Calculated results with some random noise added

polar orthorhombic HfO2, N_O substitutional defect and F occupying one O site on neighbouring sites by approximate HSE06 (remark: the host may rearrange around F_O–N_O(+6); F_O–N_O(+6) may not be converged; F_O–N_O(+5) may not be converged) => ε(+6/+5) − E_V 0.48 eV